Within ML-r2SCAN meta-GGA, glassy Ta₁₇.₄Si₁₃.₁O₆₉.₆ (remark: a learned potential made the glass) is found to have a dielectric constant κ (static) of 10.
Within an ML model of a dielectric-dependent hybrid + SOC, the junction between β-Al₀.₂₅In₀.₂₅Ga₁.₅O₃ and β-(Al₀.₂₅Ga₀.₇₅)₂O₃, pseudomorphic on β-Al₀.₇₅In₀.₅Ga₀.₇₅O₃(2̄01) (remark: this method failed a lab check) is found to have a conduction band discontinuity ΔEc (positive if higher in β-Al₀.₅Ga₁.₅O₃) of 0.2 eV.